Properties predicted by machine learning for known or invented materials:

ML-r2SCAN run on praseodymium aluminum chromium oxide (PrAlCrO₆) (P4₂nm) finished: mh = 1.98 m₀
ML-r2SCAN+U run on manganese vanadium oxide (MnV₄O₁₂) (P1) finished: mh = 11.0 m₀
ML-r2SCAN+rVV10 run on K10Ge2Se3Cl30 (Fm-3m) finished: mh = 2.62 m₀
ML-r2SCAN run on Na₆Mg₅ZrSn₅Se₂₀ (P3) finished: mh = 2.96 m₀
ML-r2SCAN run on Y15Cd3MoF54 (R-3m) finished: mh = 39 m₀
ML-r2SCAN+rVV10 run on RbTlOSe₄ (Cm) finished: mh = 0.96 m₀
ML-r2SCAN+rVV10 run on sodium lithium zinc antimonide (Na₂Li₂ZnSb₂) (P4/nbm) finished: mh = 0.43 m₀
ML-r2SCAN+U run on barium magnesium nickel fluoride (BaMgNiF₇) (P2₁/c) finished: mh = 11.9 m₀
ML-r2SCAN+rVV10 run on strontium iron sulfide (Sr₅Fe₄S₁₁) (Pmn2₁) finished: mh = 4.3 m₀
ML-r2SCAN run on Rb₃MnV₂B₃O₁₂ (C2/c) finished: mh = 24.5 m₀
ML-r2SCAN+rVV10 run on cesium indium gold sulfide (CsIn₂Au₃S₃) (P3) finished: mh = 0.97 m₀
ML-r2SCAN+rVV10 run on C₁₂H₁₆O₆ (P1̄) finished: mh = 6.9 m₀
ML-r2SCAN run on Ag3VSe4 (P-43m) finished: mh = 0.73 m₀
ML-r2SCAN run on yttrium ruthenium tantalum oxide (Y₁₂RuTa₃O₂₈) (P2) finished: mh = 13.9 m₀
ML-r2SCAN+U run on Ba3NiNb2O9 (P-3m1) finished: mh = 2.44 m₀
ML-r2SCAN+rVV10 run on K9Cd2B3As5P5 (Pbam) finished: mh = 1.15 m₀